These calculated values have been blurred a little, so none is exact.

For interstitial Br at the Ge/Si0.25Ge0.75(001) interface (at a coverage of 0.79 × 10¹⁴ atoms cm⁻²) (remark: the alloy is an ordered stand-in), the ΔE_seg (Si0.25Ge0.75 bulk → interface) expected from approximate DFT (r2SCAN) is 0.02 eV.
If you need the ΔE_seg (GaAs bulk → interface) for iron sitting on aluminum or gallium sites where the AlAs layer meets the underlying GaAs(001) (at a coverage of 1.56 × 10¹⁴ atoms cm⁻²), approximate hybrid DFT (HSE06) gives -0.09 eV.
Using approximate DFT (r2SCAN), we find that the E_seg (from bulk Si) for a substitutional Ga impurity (Ge or Si site) at the Si0.75Ge0.25-on-Si(110) interface (at a coverage of 1.19 × 10¹⁴ atoms cm⁻²) (remark: the alloy is an ordered stand-in) is -0.1 eV.
The approximate hybrid DFT (HSE06) result for the ΔE_seg (GaAs bulk → interface) of iron sitting on gallium or indium sites where the In0.25Ga0.75As layer meets the underlying GaAs(001) (at a coverage of 1.56 × 10¹⁴ atoms cm⁻²) is -0.09 eV.
What does approximate DFT (r2SCAN) give for the ΔE_seg (InP bulk → interface) of tin sitting on aluminum or indium sites where the In0.5Al0.5As layer meets the underlying InP(001) (at a coverage of 1.43 × 10¹⁴ atoms cm⁻²)? -0.1 eV.
The table lists the approximate hybrid DFT (HSE06) complex binding energy (C(B)^{0} + V(N)^{0} -> (C(B)–V(N))^{0}, positive = bound) for the (V(N)–C(B)) defect complex in hexagonal boron nitride (remark: C_B–v_N can rearrange into a lower defect) as 2.19 eV.
The approximate DFT (r2SCAN) value of the complex binding energy (Sc(Mg)^{+} + Ti(Mg)^{2+} -> (Sc(Mg)–Ti(Mg))^{3+}, positive = bound) for the (Ti(Mg)–Sc(Mg)) defect complex in periclase (magnesium oxide) is -1.4 eV.
